Rough figures, taken from calculations and perturbed at random

compound, symmetry, system, theory, remark, result
monoclinic hafnium(IV) oxide, -, Sr_Hf–Sn_Hf complex, approximate HSE, the host may rearrange around Sn_Hf–Sr_Hf(+1); a lower state of Sn_Hf–Sr_Hf(+1) may be missing; the host may rearrange around Sn_Hf–Sr_Hf(0), (0/+) charge transition level above the VBM -0.05 eV
elemental silicon-I, -, V_Si–Al_Si complex, approximate HSE, -, (-/0) charge transition level above the VBM 0.28 eV
zincblende Si0.5Ge0.5, F-43m, "V_Si–C_Si complex, alloy with ordered site occupancy", approximate HSE, C_Si–v_Si(0) can rearrange into a lower defect; C_Si–v_Si can rearrange into a lower defect, (-/0) charge transition level above the VBM 0.02 eV
hafnon (hafnium(IV) silicate), -, V_O, approximate HSE, -, (0/2+) charge transition level above the VBM 3.26 eV
4H-SiC, P63mc, vacancy of Si next to a vacancy of Si, approximate HSE, v_Si–v_Si(-3) can rearrange into a lower defect; the host may rearrange around v_Si–v_Si(-3); v_Si–v_Si(-4) can rearrange into a lower defect; v_Si–v_Si(-4) may not be converged, (4-/3-) charge transition level above the VBM 2.78 eV
alpha-quartz silicon(IV) oxide, -, B_Si–Al_Si complex, approximate HSE, -, (2-/-) charge transition level above the VBM 3.85 eV
bixbyite diindium trioxide, Ia-3, W_In–C_O complex, approximate HSE, a level of C_O–W_In may be missing, (+/3+) charge transition level above the VBM 1.36 eV
monoclinic zirconium(IV) oxide, P21/c, Sr_Zr, approximate HSE, the host may rearrange around Sr_Zr(+2); the host may rearrange around Sr_Zr(0), (0/2+) charge transition level above the VBM 0.64 eV
ordered Hf0.5Zr0.5O2, Pc, "V_O–W_Hf complex, alloy with ordered site occupancy", approximate HSE, -, (+/2+) charge transition level above the VBM 3.37 eV
diamond (carbon), -, V_C–V_C complex, approximate HSE, -, (+/2+) charge transition level above the VBM -0.2 eV
alpha-aluminum(III) oxide, -, H_i–Zr_Al complex, approximate HSE, -, (2-/-) charge transition level above the VBM 8.06 eV